Estimates for ideal, clean interfaces

Crystal  Theory  Remark  Ideal work of separation (W_sep) [J m-2]
I41/amd YPO4(100) on Pnma CaH2(001)  surrogate r2SCAN+rVV10  -  1.3
orthorhombic perovskite KNbO₃(010)/tetragonal Cu₂S(101)  surrogate r2SCAN+rVV10  -  0.59
tetragonal Hf₂Si(001)/tetragonal CaO₂(001)  surrogate r2SCAN+rVV10  this method failed a lab check: work of separation  9.52
cubic Ir(111)/cubic Fe₄N(111)  surrogate r2SCAN+rVV10  -  6.39